Crystal, Space group, System, Theory, Remark, Result
Zn3Cd on Al2O3, -, -, ML-r2SCAN, a learned potential made the glass; this method failed a lab check, effective work function 3.8 eV
trigonal SrOsTeO6, "P312, No. 149", -, ML-r2SCAN, -, hole mass 3 m_e
monoclinic Bi2S3, "C2/m, No. 12", "Bi_S–S_Bi double antisite, charge: 0", ML-r²SCAN+rVV10, -, energy to exchange two nearby atoms 2.5 eV
triclinic AlAsP2O9, "P1, No. 1", -, ML-HSE06, -, electronic permittivity 2.7
Ge3SiO8, P3121, "(11-20) surface, from the bulk band edges", ML-r2SCAN, -, ionization energy 9.3 eV
a-Ga64P19Se17, -, -, ML-r²SCAN+D3, a learned potential made the glass, formation energy -0.5 eV/atom
orthorhombic SmCu3Al4O12, "Cmc21, No. 36", -, ML-r²SCAN+U, without LO-TO splitting, top optical phonon 772 cm-1
cubic Ir(111)/hexagonal TlInS2(0001) interface, -, -, ML-r²SCAN+rVV10, this method failed a lab check, work of separation 0.9 J/m²
InSb3O6(AsO4)2, C2/m, -, ML-r2SCAN, -, electronic permittivity by r2SCAN 3.5
tetragonal HfNb2Sn, "P4/mmm, No. 123", -, ML-PBEsol + spin-orbit coupling, -, phonon-limited resistivity at 300 K 37 μΩ cm
tetragonal Ta5Ni4Se2, "I4/mmm, No. 139", -, ML-r²SCAN+rVV10, -, energy of formation -0.4 eV/atom
C6H14MgN8O14, P-1, -, ML-PBEsol, -, estimated band gap 2.1 eV